Source of all values: a machine-learned model estimating the named method's output, not calculations or measurements. Some random noise has been added.

The short answer is that the surrogate r2SCAN+rVV10 work of separation for PbO(001) coated with Ru(0001), with 6.3 atoms/nm² of N at the boundary (remark: this method failed a lab check: a work of adhesion's change between two substrates) is 0.8 J/m².
At the surrogate DFT-r2SCAN level, the best-site segregation energy for F at an interstitial site at the buried interface of VIr-covered Si(111) (remark: an idealized interface) is -1.4 eV.
At the surrogate DFT-r2SCAN level, the bulk-to-interface segregation energy for Bi substituting for Si where V3Pd (relaxed from COD 1523039) meets Si(111) (remark: an idealized interface) is -1.64 eV.
For a system consisting of the interface between Tl(0001) and B-terminated W2B(001) containing 9.7e14 atoms/cm² of Cl (remark: not checked against measurements), the surrogate DFT-r2SCAN separation energy per unit area (after relaxation, impurity kept on the side that minimizes the energy) is about 0.07 J/m².
The surrogate DFT-HSE06 functional places the pairing energy (positive means attraction) for neutral pair from neutral constituents for Bi on O's site next to interstitial Ru in monoclinic HfO2 (P21/c) at 3.5 eV.
As for the Ni(001)-on-tetragonal zirconia-structured ZrO2(101) interface carrying a sheet density of 3.3e14 S atoms per cm² (remark: this method failed a lab check: a work of adhesion's change between two substrates), the relaxed work of adhesion with surrogate r2SCAN+rVV10 comes out at 0.5 J/m².
Density functional theory with surrogate DFT-r2SCAN puts the segregation energy (minimum dopant energy over interface sites minus its energy within the semiconductor) for the Re (hcp)/Si(100) interface with a single P atom replacing Si (remark: an idealized interface) at -1.0 eV.
Applied to a copper–nickel defect pair (Cu_Si–Ni_Si) in zinc-blende Si0.5Ge0.5 (long-range-ordered alloy), surrogate DFT-HSE06 gives the binding energy (positive = bound) for neutral pair from neutral constituents as 0.5 eV.
In this work, the binding energy (neutral pair from neutral constituents, positive means attraction) for interstitial H paired with interstitial Hf (H(i)–Hf(i)) in zinc-blende SiGe (compositionally ordered alloy) at the surrogate DFT-HSE06 level is 1.5 eV.
In the surrogate DFT-HSE06 description of a defect pair in 1L WS2 with one Fe atom adsorbed on the sheet next to the Nb adatom, the defect binding energy (pair and separate parts all uncharged, positive means bound) is about 3.12 eV.
The full dissociation energy (cost of separating the cluster into a vacancy and individual dopants, all neutral) for the PInV complex in elemental silicon (Si), according to surrogate DFT-HSE06, is 3.87 eV.
In surrogate DFT-HSE06, the binding energy (positive if they attract) (between neutral defects) associated with a defect pair of Pd at an interstitial site and a substitutional Cl atom in α-germanium is about 1.8 eV.
As for B on the Ge sublattice at the boundary between Ge(100) and a film of Sc5Si3 (remark: an idealized interface), the dopant segregation energy (best interface site relative to the semiconductor interior, negative if the interface is preferred) with surrogate DFT-r2SCAN comes out at about -0.63 eV.
